Estimates, from a fitted model

For each compound: ML-estimated highest optical phonon frequency [wavenumbers]; ML-estimated formation energy [eV/at.]
Ta3FeS6, 414 -1.1
PbMnF4, 410 -2.6
Mn2TeO6, 782 -1.7
Nd2MgSnO6 [P21/c, no. 14], 672 -3.1
Tl2EuF4, 353 -2.8
AgSiNO, 1101 -1.3
Cs4CdP2, 339 -0.47
LiMn1.66Ni0.34O4 [P4332], 646 -2.0
Na2Mn(WO4)2, 902 -2.3
Hf0.994S0.006SiO4, 1025 -3.6
HoCo3(AlO3)4, 770 -2.7
CoOH, 1845 -0.9
Rb2AgBiCl6, 276 -1.5
Ge0.93Sn0.07, 293 -0.01
GaAs0.58P0.42, 364 -0.47
RbAgB2 [P4/mmm, no. 123], 1454 0.15